All values below are estimates from a machine-learned model of what the named method would give, not calculations or measurements. Some random noise has been added.

This section concerns the Sc_i defect located at the Si(111)/ScNi2Ga boundary (remark: an idealized interface), whose best-site segregation energy in ML-r2SCAN is -2.5 eV.
ML-r2SCAN | one B atom in an interstitial position at the plane of contact between HfNi2Si2 and Si(001) (remark: an idealized interface) | best-site segregation energy (interface minus semiconductor interior) | -3.3 eV
In the case of Zn at an interstitial site at the HfMo2/SiGe(001) interface (remark: an idealized interface), the segregation energy per atom (most stable interface position minus a position inside the semiconductor) from ML-r2SCAN is -2.4 eV.
As for one Ti atom in an interstitial position placed at the TaS2 (relaxed from COD 9007815)-on-Si(001) interface (remark: an idealized interface), the interface segregation energy (lowest-energy interface site minus semiconductor bulk site) with ML-r2SCAN comes out at about -3.39 eV.
Estimated segregation energy (dopant energy at the best interface site minus that inside the semiconductor) for an extra C atom between lattice sites at the Rh3Se8 (relaxed from COD 9008145)/Si(001) interface (remark: an idealized interface) (ML-r2SCAN): -2.1 eV.
The ML-r2SCAN best-site segregation energy for substitutional As placed at the CoSi (FeSi type)-on-Si(110) interface (remark: an idealized interface) is about -0.8 eV.
Evaluating the segregation energy for Te on a host lattice site at the interface of C49-TiSi2 (C49) on Ge(110) (remark: an idealized interface) with ML-r2SCAN gives -2.9 eV.
Evaluating the solute segregation energy (energy with the dopant at its preferred interface site less that with it in the semiconductor) for the Y/Si(110) heterointerface hosting interstitial Li (remark: an idealized interface) with ML-r2SCAN gives -1.73 eV.
[ML-r2SCAN] The bulk-to-interface transfer energy (dopant energy at the best interface site minus that in the semiconductor) for the amorphous PrYO3/Ge(001) interface with W at an interstitial site (remark: an idealized interface; a learned potential made the glass) is -3.6 eV.
Our ML-r2SCAN estimate of the segregation energy (minimum dopant energy over interface sites minus its energy within the semiconductor) for an interstitial S atom located at the Si(001)/amorphous Sn0.6Zn0.4O1.6 boundary (remark: an idealized interface; a learned potential made the glass) is about -2.2 eV.
The table lists the ML-r2SCAN segregation energy (dopant energy at the best interface site minus that inside the semiconductor) for a single F interstitial placed at the PtAl2-on-Ge(001) interface (remark: an idealized interface) as -0.52 eV.
Using ML-r2SCAN, we find that the segregation energy (energy change on moving the dopant from inside the semiconductor to its most stable interface site) for substitutional Be on the Si site placed at the VIr3-on-SiGe(110) interface (remark: an idealized interface) is -0.99 eV.
If you need the interface segregation energy (lowest-energy interface site minus semiconductor bulk site) for Se substituting for Ge where NbN meets Ge(001) (remark: an idealized interface), ML-r2SCAN gives about -2.3 eV.
System: LaGe on Si(001) with an extra C atom between lattice sites at the interface (remark: an idealized interface); functional: ML-r2SCAN; segregation energy per dopant atom: -3.47 eV.
When an interstitial Ta atom at the plane of contact between Ni4B3 and Si(001) (remark: an idealized interface) is treated with ML-r2SCAN, the best-site segregation energy is -3.7 eV.
[ML-r2SCAN] The segregation energy (energy change on moving the dopant from inside the semiconductor to its most stable interface site) for an interstitial Al atom at the interface of EuSi2 on SiGe(001) (remark: an idealized interface) is -2.6 eV.
We consider the Ti2Ga3/Si(001) interface with interstitial B (remark: an idealized interface), for which the ML-r2SCAN interface segregation energy is -3.7 eV.
